# ML estimates (not calculations)

We ran ML-r²SCAN on the Mg-Au-Hg compound Mg₄AuHg (Pmc2₁) and found that its absorptive part ε_2 of the interband dielectric function averaged from 800 to 2500 nm is 52. When YSc3Rh4 (R-3m) is calculated with ML-r²SCAN, the absorptive part ε_2 of the interband dielectric function averaged from 800 to 2500 nm is 37. We ran ML-r²SCAN on the Ti-Rh compound TiRh₃ (R-3m) and found that its absorptive part ε_2 of the interband dielectric function averaged from 800 to 2500 nm is 54. When BaNi5Ge2 (Immm) is calculated with ML-r²SCAN, the absorptive part ε_2 of the interband dielectric function averaged from 800 to 2500 nm is 40. We ran ML-r²SCAN on the Mg-Ga-Ca compound Mg₂Ga₄Ca (I4/mmm) and found that its absorptive part ε_2 of the interband dielectric function averaged from 800 to 2500 nm is 28. We ran ML-r²SCAN on the calcium rhodium platinum antimonide Ca₂Rh₃PtSb₄ (P-4m2) and found that its absorptive part ε_2 of the interband dielectric function averaged from 800 to 2500 nm is 32. We ran ML-r²SCAN on the Mn-Be-Cr-Ga compound MnBe₇Cr₂Ga₂ (Pnna) and found that its absorptive part ε_2 of the interband dielectric function averaged from 800 to 2500 nm is 33. We ran ML-r²SCAN on the Tm-Zn compound TmZn₂ (P6₃/mmc) and found that its absorptive part ε_2 of the interband dielectric function averaged from 800 to 2500 nm is 45. When the strontium cobalt antimonide Sr₃Co₂Sb₄ (C2/m) is calculated with ML-r2SCAN+rVV10, the absorptive part ε_2 of the interband dielectric function averaged from 800 to 2500 nm is 20. We ran ML-r²SCAN on Co2MoGa (P4/mmm) and found that its absorptive part ε_2 of the interband dielectric function averaged from 800 to 2500 nm is 36. When the calcium hafnium nitride CaHf₇N₈ (Fm-3m) is calculated with ML-r²SCAN, the absorptive part ε_2 of the interband dielectric function averaged from 800 to 2500 nm is 19. We ran ML-r²SCAN on Ti2NiPd (P4/mmm) and found that its absorptive part ε_2 of the interband dielectric function averaged from 800 to 2500 nm is 40.